At the ML-DFT (r2SCAN) level, BaAgSF (space group P4/nmm, #129) shows a shear modulus of 27.0 GPa.

According to ML-r2SCAN+rVV10, KLi₂TaSi₄O₁₂ (space group C2, #5) has a shear modulus of 46.7 GPa.

At the ML-r2SCAN+U level, Ti₃ZrO₈ (space group P2₁/c, #14) shows a shear modulus of 92 GPa.

At the ML-DFT (r2SCAN) level, La₂Pt₅Ge (space group Pbam, #55) shows a shear modulus of 31.6 GPa.

According to ML-DFT (r2SCAN), Mg₃Co₃Si₁₆Rh₄ (space group Pmmm, #47) has a shear modulus of 68 GPa.

At the ML-DFT (r2SCAN) level, Pd₃PtCu₄ (space group P-3m1, #164) shows a shear modulus of 57 GPa.

At the ML-DFT (r2SCAN) level, Te₃Ni (space group Cmcm, #63) shows a shear modulus of 19.0 GPa.

At the ML-DFT (r2SCAN) level, Sr₆Pd₂Zn (space group P-31m, #162) shows a shear modulus of 9.6 GPa.

According to ML-DFT (r2SCAN), TiTa₃V₈B₈C₄ (space group Cmmm, #65) has a shear modulus of 213 GPa.

At the ML-r2SCAN+U+rVV10 level, Mn₃In₂Cl₈ (space group C2/m, #12) shows a shear modulus of 6.4 GPa.

At the ML-DFT (r2SCAN) level, Sr₂CaMg₆As₆ (space group P321, #150) shows a shear modulus of 37.2 GPa.

According to ML-DFT (r2SCAN), RhGa2 (space group Fm-3m) has a shear modulus of 22.2 GPa.

According to ML-DFT (r2SCAN), V₄MnO₈ (space group P1, #1) has a shear modulus of 67 GPa.

At the ML-DFT (r2SCAN) level, spinel GeSi₂N₄ shows a shear modulus of 219 GPa.

At the ML-DFT (PBEsol) level, Sc₄Pt₆AuS (space group C2/c, #15) shows a shear modulus of 54 GPa.

According to ML-DFT (r2SCAN), Fr₃(TeO₃)At (space group P2₁2₁2, #18) has a shear modulus of 5.6 GPa.